{"formula": "EuAuGe", "sg": "P63/mmc", "xc": "ML-r2SCAN", "μ_0M_s [T]": 1.302}
{"formula": "Hf12Ga2Cu3Ge5W", "sg": "I4/mmm", "xc": "ML-r2SCAN", "μ_0M_s [T]": 0.020}